Values estimated by a neural network for possibly hypothetical materials (not calculations)

ML-r²SCAN run on monoclinic Sr2MgWO6 (strontium magnesium tungsten oxide) [P2_1/c, No. 14] finished: static εr = 20
ML-r2SCAN+U and HSE06 run on monoclinic Ba4Pu3O10 (barium plutonium oxide) [C2/m, No. 12] finished: static εr = 22
ML-r²SCAN run on triclinic BaSr3GaCo3O10 [P1, No. 1] finished: static εr = 20
ML-r2SCAN and r2SCAN+rVV10 run on triclinic RbLaIn4I8 (rubidium lanthanum indium iodide) [P1, No. 1] finished: static εr = 19
ML-HSEsol run on cubic intermetallic KSrHgBi [F-43m, No. 216] finished: static εr = 30
ML-r2SCAN+U and HSE06 run on tetragonal NaCo2O4 (sodium cobalt oxide) [I4_1/amd, No. 141] finished: static εr = 9
ML-r2SCAN and r2SCAN+rVV10 run on orthorhombic SrGa2Se2O2 [Cccm, No. 66] finished: static εr = 10
ML-r2SCAN0 run on triclinic ordered Na0.5Li1.5YAsO [P-1, No. 2] finished: static εr = 17
ML-PBEsol+U run on tetragonal AgCo5O8 (silver cobalt oxide) [I-4m2, No. 119] finished: static εr = 13
ML-r2SCAN and HSE06 run on triclinic FeSb2P13 [P-1, No. 2] finished: static εr = 18
ML-r2SCAN+U and HSE06 run on triclinic FeGeO3 [P1, No. 1] finished: static εr = 10
ML-r2SCAN and HSE06 run on Zn2InCr3S8 [R-3m] finished: static εr = 11